Neural-network predictions for materials that may not exist:

Compound & Symmetry & Theory & Negative ratio of transverse to axial strain \\
\hline
rhombohedral cerium gallate (CeGaO₃) & R-3 & ML-DFT-r2SCAN & 0.343 \\
orthorhombic BaSrAuIn & Amm2 & ML-DFT-r2SCAN & 0.337 \\
monoclinic Mg₂Ge₃As₂ & C2/m & ML-DFT-r2SCAN & 0.280 \\
tetragonal MnFeAs₂ & P4/mmm & ML-DFT-r2SCAN & 0.262 \\
VNiP2 & Pmc21 & ML-DFT-r2SCAN & 0.239 \\
CuAu2Se2S2 & P21/m & ML-DFT-r2SCAN & 0.323 \\
orthorhombic Ca₂InSbBa & Amm2 & ML-r²SCAN+rVV10 & 0.241 \\
hexagonal Cu₆GaSn & P-6m2 & ML-DFT-r2SCAN & 0.344 \\
orthorhombic Th₂NiTiS₅ & Cmc2₁ & ML-DFT-r2SCAN & 0.293 \\
orthorhombic CaMn₃Se₄ & Cmmm & ML-DFT-r2SCAN & 0.266 \\
rhombohedral Hf₂GeSe₂ & R-3m & ML-r²SCAN+rVV10 & 0.245 \\
Mn2OS & R-3 & ML-r²SCAN+rVV10 & 0.365 \\
orthorhombic Sn₄Sb₂Ir₆Pd₃ & F222 & ML-DFT-r2SCAN & 0.334 \\
tetragonal SrGa₂Te₄ & I422 & ML-r²SCAN+rVV10 & 0.245 \\
monoclinic Tl₂TiCl₄F₂ & C2/m & ML-r²SCAN+rVV10 & 0.318 \\
Ca3Sr3Al2In & P-62m & ML-DFT-r2SCAN & 0.277 \\